ML-r²SCAN+rVV10 with HSE06 band edges gives tetragonal SrTiN$_{2}$ (001) on top of cubic BaSnO$_{3}$ (110) a VBM of SrTiN$_{2}$ relative to BaSnO$_{3}$ of 2.69 eV. ML-DFT-HSE06 predicts that amorphous silicon-antimony-selenium (48 at.% Si, 21 at.% Sb and 31 at.% Se) (remark: a learned potential made the glass) has an estimated band gap excluding tail states of 1.75 eV. ML-DFT-r2SCAN gives Li3Mo3V5Co8Ge8 [R3m] an estimated band gap of 0.52 eV. ML-DFT-r2SCAN predicts that the crystalline Mo$_{3}$NbC$_{4}$–a-HfO$_{2}$ interface (remark: a learned potential made the glass; this method failed a lab check) has an effective work function of the metal on the dielectric of 4.31 eV. ML-r²SCAN+rVV10 gives Ra3Ag3AlTe6 [Cmc21] a conduction-band effective mass of 0.267 m_e. an ML model of the study of a defect (r²SCAN, against HSE06's band edges) gives Ni on Hf's site in HfTaN3 [Pnma] (remark: further charges may be stable) an energy of formation of the defect with the Fermi energy at the gap centre, in the growth limit that favours it of 3.80 eV. ML-DFT-r2SCAN predicts that V$_{5}$Co$_{5}$Si$_{6}$ [#12] has an intrinsic resistivity at 300 K of 158 micro-ohm cm. ML-DFT-r2SCAN predicts that aluminum containing dissolved rhodium at 800 kelvin has a Gibbs free energy of grain boundary segregation of -0.51 eV. ML-DFT-r2SCAN predicts that the AuMn–a-ZrO$_{2}$ interface (remark: a learned potential made the glass; this method failed a lab check) has an effective work function of the metal on the dielectric of 4.48 eV. ML-DFT-r2SCAN gives a (001)-oriented Nb$_{7}$As$_{3}$H$_{3}$N surface [#8] a work function of 4.10 eV. ML-r²SCAN+rVV10 predicts that BaLaCo$_{4}$Pd$_{4}$ [#12] has an unscreened plasma frequency of 2.81 eV. ML-DFT-r2SCAN predicts that MgPdAuGa [F-43m] has an estimated band gap of 0.00 eV. ML-r²SCAN+U predicts that FeGa(GdO$_{3}$)$_{2}$ [#148] has a shear modulus of elasticity of 79 GPa. ML-r²SCAN+rVV10 predicts that a (10$\bar{1}$4)-oriented Y$_{2}$SnTe surface [#166] has an E$_{surf}$ of 0.73 J/m2. ML-DFT-HSE06 predicts that BeAlBiTe4 [Pbca] has an estimated band gap of 1.51 eV. ML-r²SCAN+rVV10 predicts that C$_{14}$H$_{16}$CdN$_{10}$O$_{8}$ [#2] has an effective mass (holes) of 12.1 m_e. ML-HSE06 with spin–orbit coupling predicts that the AlAs$_{1-x}$Sb$_{x}$ (x = 0.9375)–In$_{0.25}$Al$_{0.75}$As$_{0.1875}$Sb$_{0.8125}$ heterointerface, coherently strained to (001)-oriented InAs (remark: this method failed a lab check) has a CBM of In$_{0.25}$Al$_{0.75}$As$_{0.1875}$Sb$_{0.8125}$ relative to AlAs$_{0.0625}$Sb$_{0.9375}$ of 0.03 eV. ML-r²SCAN+U gives SrCa$_{3}$Mn$_{4}$O$_{12}$ [#6] an estimated band gap of 1.25 eV. ML-DFT-r2SCAN predicts that a (103)-oriented Ba$_{2}$MnZn$_{2}$P$_{2}$O$_{2}$ surface [#139] has a work function of 2.51 eV. ML-DFT-r2SCAN predicts that a neutral tellurium vacancy in Li$_{2}$Ag$_{4}$Te$_{3}$ [#14] (at the Te-rich extreme) has a ΔE$_{f}$ of 1.67 eV. ML-DFT-r2SCAN predicts that Sb$_{2}$NiSi [#225] has a bulk modulus of 90 GPa. ML-DFT-r2SCAN predicts that EuIrZnGe [#160] has an estimated band gap of 0.00 eV. ML-DFT-PBEsol predicts that a (111)-oriented Ti$_{5}$Al$_{15}$Co$_{3}$Si$_{12}$N surface [#12] has a work function of 4.27 eV. ML-r²SCAN+rVV10 predicts that a (11$\bar{2}$6)-oriented KSnBr$_{3}$ surface [#161] has an E$_{surf}$ of 0.19 J/m2. ML-DFT-r2SCAN gives a dilute W solute in Ti [P63/mmc] an enthalpy of dissolution of the solute from its elemental form of 0.75 eV. ML-DFT-HSE06 predicts that a (0001)-oriented Na$_{4}$AlSi$_{7}$ON$_{11}$ surface [#144] (from the bulk band edges) has an ionization potential of 4.87 eV. ML-r²SCAN+U gives a pair of La_Mo and Mo_La antisite defects in La$_{7}$Mo$_{7}$O$_{30}$ [#148] (charge: 0) a swap energy ΔE$_{swap}$ for two nearby atoms of 3.55 eV. ML-r²SCAN+rVV10 with HSE06 band edges gives monoclinic LaTaO$_{4}$ (100) contacted by face-centered cubic Ag (111), lattice match 2 (remark: this method failed a lab check) a barrier height Φ$_{Bn}$ of 1.41 eV. ML-DFT-r2SCAN predicts that CrCu$_{2}$Ir$_{4}$Rh$_{7}$ [#8] has an unscreened plasma frequency of 3.96 eV. ML-r²SCAN+rVV10 with HSE06 band edges gives orthorhombic InPO$_{4}$ (112) contacted by hexagonal CuS (0001) (remark: this method failed a lab check) a barrier height Φ$_{Bn}$ of 1.05 eV. ML-DD-r²SCANH with spin-orbit coupling predicts that Y$_{2}$Sn$_{3}$Te$_{6}$ [#97] has an estimated band gap of 0.68 eV. ML-r²SCAN+rVV10 gives C$_{20}$H$_{24}$Cl$_{6}$Br$_{6}$O$_{2}$Si [#2] an effective mass (holes) of 10.3 m_e.